Estimates, from a fitted model

Columns: ML-estimated formation energy [eV atom⁻¹]; ML-estimated shear modulus [GPa]; ML-estimated thermal conductivity [W/(m K)]; ML-estimated Debye temperature [K]
O4Ta: -2.03, 37.9, 4.40, 292
Ce3GeO: -1.67, 37.7, 3.98, 243
AgHF2: -1.38, 6.3, 1.06, 167
Na2Hg3TeS3: -0.55, 12.7, 0.416, 148
LaCu6Pd8: -0.28, 46.3, 62, 288
EuCo: -0.07, 20.6, 5.5, 182
Rb2NaCeBr6: -2.11, 7.7, 0.65, 146
Ga3Cd: 0.00, 18.4, 45.1, 211
Sr(HO)2: -2.01, 19.6, 8.1, 337
TiI0.62Br2.48: -1.34, 8.8, 0.87, 139
Hf0.96Cd0.04O2: -3.82, 98, 5.7, 459
SrCe0.9Y0.1O2.975: -3.53, 56, 3.13, 406
InBrI2: -0.74, 7.1, 0.71, 114
GaIO: -1.47, 17.1, 3.50, 199
Cs2NbBr6: -1.63, 5.6, 0.466, 113
CuCr2: 0.12, 79, 21.5, 462